According to ML-r²SCAN, a pair of Ge_Pd and Pd_Ge antisite defects in LaPd₂Ge₂ [I4/mmm] (charge: 0) has an energy to exchange two nearby atoms of 1.24 eV.
At the ML-r²SCAN+rVV10 level, non-crystalline Te₃₉As₃₇Sb₂₄ (remark: a learned potential made the glass) shows a Young's modulus of 23.0 GPa.
At the ML-r²SCAN level, the neutral Ir vacancy (V_Ir) in Ir₃Ge [Fm3̄m] (Ir-rich) shows a formation energy of -0.20 eV.
At the ML-HSE06+D3 level, Cu₂Al₂SSe₃ [Fmm2] shows an estimated band gap of 2.29 eV.